A machine-learned model estimated all of the following values to approximate the stated functional; they are not calculations or measurements. Some random noise has been added.

For an overlayer of Au(001) on MnP-type IrSi(011) with C at 1/3 monolayer coverage at the buried interface (remark: not checked against measurements), ML-predicted r2SCAN gives the relaxed interfacial work of separation as about 1.5 J/m2.
The ML-predicted r2SCAN prediction for the work of separation (relaxed separated slabs minus the joined interface, per unit area, with the impurity on its preferred side) of the TiN(001)/α-cristobalite-type SiO2(001) interface with 1/2 ML of N (remark: not checked against measurements) is 0.3 J/m².
Our ML-predicted r2SCAN+rVV10 estimate of the work of separation (relaxed, with the impurity staying on whichever surface gives the lower energy) for In(101) on Ti-ended Ti5Si3(0001) (Mn5Si3 structure) with a sheet density of 1.2e15 F atoms per cm² where the two meet (remark: this method has passed no lab check, and failed one on pairs that react) is about 0.5 J/m2.
Note that the ML-predicted r2SCAN+rVV10 relaxed adhesion energy (work per area to split the interface, minimized over which surface keeps the impurity) for TiN(001) on TiO2-ended cubic perovskite-type SrTiO3(001) with N at 2.6 atoms per nm² between them (remark: this method failed a lab check: a work of adhesion's change between two substrates) is 1.6 J/m².
Modelling Zn(0001) on Al-ended 211 MAX-type Ti2AlC(0001) with 1.2e15 atoms/cm² of Mn between them (remark: this method has passed no lab check, and failed one on pairs that react) with ML-predicted r2SCAN+rVV10, one finds that the work of separation after relaxation is 3.65 J/m2.
We consider the Rh(001)-on-rutile-type TiO2(110) interface carrying an amount of N equivalent to 0.95 ML (remark: not checked against measurements), for which the ML-predicted r2SCAN interfacial work of separation is 0.1 J/m2.
ML-predicted r2SCAN relaxed interfacial work of separation for the NiAl(110)/B-ended YB2(0001) (aluminium diboride structure) boundary decorated with O at 3.2 atoms per nm² (remark: not checked against measurements): about 3.1 J/m2.
Using ML-predicted r2SCAN+rVV10, we find that the relaxed work of adhesion for the interface between Cu(111) and aluminium diboride-type MgB2(10-11) containing H at an areal density of 11.9 nm^-2 (remark: this method has passed no lab check, and failed one on pairs that react) is about 1.02 J/m2.
Note on Ta(110) deposited over 2.8 P atoms per square nanometre on In2O3(110) (bixbyite structure) (remark: this method failed a lab check: a work of adhesion's change between two substrates): relaxed adhesion energy (work per area to split the interface, minimized over which surface keeps the impurity) with ML-predicted r2SCAN+rVV10 is 2.50 J/m².
Checked the ML-predicted r2SCAN relaxed separation energy per unit area for the Ir(111)-on-OsB2(210) (ruthenium diboride structure) interface carrying 10.0 S atoms per square nanometre (remark: not checked against measurements) and got about 1.4 J/m2.
With ML-predicted r2SCAN, the relaxed interfacial work of separation for the La(111)/CrB-type TaB(111) interface after the addition of 9.8e14 H atoms per square centimetre (remark: not checked against measurements) is 2.30 J/m².
At the ML-predicted r2SCAN level, the relaxed film-substrate work of separation for an interface holding a sheet density of 5.2e14 Si atoms per cm² between In(101) and rock salt-type LiF(110) (remark: not checked against measurements) is about 0.34 J/m².
The work of adhesion (energy per area to part the interface into relaxed surfaces, leaving the impurity where the energy is lower) for the Rh(001)/Sc2O3(110) (bixbyite structure) interface with 7.3 atoms of S per square nanometre (remark: this method failed a lab check: a work of adhesion's change between two substrates), according to ML-predicted r2SCAN+rVV10, is about 0.7 J/m2.
For the impurity-modified work of separation for the Nb(110)/CrB-type NbB(111) stack with 8.9 O atoms per square nanometre between the layers (remark: this method has passed no lab check, and failed one on pairs that react), the ML-predicted r2SCAN+rVV10 value is 2.3 J/m².
ML-predicted r2SCAN+rVV10 | Ti5Si3(10-10) (Mn5Si3 structure) covered first with B at an areal density of 13.2 nm^-2 and then with In(101) (remark: this method has passed no lab check, and failed one on pairs that react) | relaxed separation work | 1.5 J/m²
